Crystal; Symmetry; Case; Functional; Remark; Result
Co3Cu2Ga8; Cmmm; neutral cobalt vacancy (V_Co), Co-rich limit; ML-r2SCAN; -; formation energy 0.5 eV
NiSi2(110) (Fm-3m)/TiO2(101) (P4_2/mnm) interface; -; -; ML-r2SCAN+rVV10 with HSE06 band edges; this method failed a lab check; electron barrier 0.4 eV
BiMgS2I; C2/m; -; ML-r2SCAN; -; hole mass 1.2 m_e
ordered ZnSn0.5Ge0.5As2; I-4; (110) slab, from the bulk band edges; ML-HSE06; -; ionization energy 5.2 eV
amorphous Sn51Ni35P14 oxide; -; -; ML-r2SCAN+rVV10; a learned potential made the glass; formation energy -1.8 eV/atom
HfTiGeO6; P2_1/c; temperature: 300; ML-r2SCAN; -; mean lattice thermal conductivity with one isotope of each element at 300 K by the Boltzmann equation in r2SCAN 5 W/(m K)
AgCuAl2Te4; P1; (01-1) slab; an ML model of the study of adsorption in HSE06+D4 (starting from r2SCAN's structures); -; adsorption energy of CO by HSE06+D4 -0.7 eV
ZnS(0001)A (P6_3mc) [4H polytype]/CuRhO2(10-14) (R-3m); -; -; ML-r2SCAN+rVV10; this method failed a lab check; work of separation 1.7 J/m²